Compound  Space group  Method  Reflectance at 550 nm [%]
TaMg  P4/mmm  ML-DFT (r2SCAN)  54.6
Sc6Pd5Zn intermetallic  Cmmm, #65  ML-DFT (r2SCAN)  39.1
Y2Si2Ni2Ge3  Cmcm, #63  ML-DFT (r2SCAN)  52.1
Zn3InPt3 intermetallic  P41212, #92  ML-DFT (r2SCAN)  55.4
PmRh4PdIn2  P4/mmm  ML-DFT (r2SCAN)  54.9
AgIn6Sn2  C2/m  ML-DFT (r2SCAN)  84.0
IrPt3Sn2 intermetallic  Pmc21, #26  ML-DFT (r2SCAN)  55.3
PtAuZn  P2/m  ML-DFT (r2SCAN)  59.3